Machine-learning estimates, not calculations

{"formula": "orthorhombic Si2N2O", "case": "first-neighbour pair formed by the Li interstitial and the Cu interstitial", "xc": "ML-predicted HSE06", "pair binding energy at total charge 0 [eV]": 1.8}
{"formula": "InGaZnO4", "sg": "P2/m", "case": "iodine atom occupying an oxygen site next to an extra, interstitial lithium atom, an ordered alloy", "xc": "ML-estimated HSE06", "pair binding energy for a Fermi level at the conduction band's bottom [eV]": -0.1}
{"formula": "4H-SiC", "case": "substitutional Cu on the Si site next to a single As atom replacing C", "xc": "ML-estimated HSE06", "pair binding energy for a Fermi level at the conduction band's bottom [eV]": 2.04}
{"formula": "diamond cubic Si", "sg": "Fd-3m", "case": "Ag_Si-Fe_Si complex", "xc": "surrogate HSE06", "binding energy (positive if they attract) (Ag_Si(-1) + Fe_Si(0) → Ag_Si–Fe_Si(-1)) [eV]": 1.25}
{"formula": "β-Si3N4", "case": "substitutional Ti on the Si site with a single Sn atom replacing Si as its nearest neighbour", "xc": "estimated HSE06", "binding energy evaluated at the valence band's top [eV]": -0.02}
{"formula": "β-Ga2O3", "case": "W in place of one Ga atom next to a V_O vacancy", "xc": "ML-estimated HSE06", "fixed-charge binding energy (q = +1) [eV]": 0.29}
{"formula": "tetragonal rutile SnO2", "case": "Nb_Sn-Ta_Sn complex", "xc": "ML-estimated HSE06", "binding energy (Fermi level at mid-gap) [eV]": -0.22}
{"formula": "α-quartz SiO2", "case": "extra Cu atom between lattice sites in the first coordination shell of the V_O defect", "xc": "ML-HSE06", "E_B (neutral) [eV]": 1.78}
{"formula": "wurtzite ZnO", "case": "complex of silver in place of one zinc atom and silicon replacing an oxygen atom", "xc": "ML-estimated HSE06", "binding energy of the pair in charge state 0 [eV]": 1.3}
{"formula": "bulk 2H-WSe2", "case": "Al on W's site next to F on Se's site", "xc": "ML-predicted HSE06", "binding energy of the complex formed via Al_W(-2) + F_Se(0) → Al_W–F_Se(-2) [eV]": 1.93}
{"formula": "zinc-blende GaAs", "case": "S on As's site next to interstitial Li", "xc": "surrogate HSE06", "binding energy (positive if they attract) (S_As(+1) + Li_i(+1) + 2 e⁻ → S_As–Li_i(0)) [eV]": -0.03}
{"formula": "bixbyite Sc2O3", "case": "Ba_Sc-Re_Sc pair", "xc": "surrogate HSE06", "equilibrium binding energy at the conduction band's bottom [eV]": -0.2}